Estimated by a model fitted to DFT

Q: What does surrogate r²SCAN+rVV10 give for tetragonal CoPt (001) with a tetragonal Zr$_5$Te$_4$ (100) overlayer?
A: The work of separation (WoS) is 2.37 J/m².

Q: What does surrogate r²SCAN+rVV10 give for C49 HfGe$_2$ (010) with a cubic TiRu (111) overlayer?
A: The work of separation (WoS) is 4.24 J/m².

Q: What does surrogate r²SCAN+rVV10 give for SiC (111)B (F-43m) with a cuprite Cu$_2$O (111) overlayer?
A: The work of separation (WoS) is 3.11 J/m².

Q: What does surrogate r²SCAN+rVV10 give for P4/nmm NdSF(001) on I-42m Cu2CdSiTe4(001)?
A: The work of separation (WoS) is 0.44 J/m².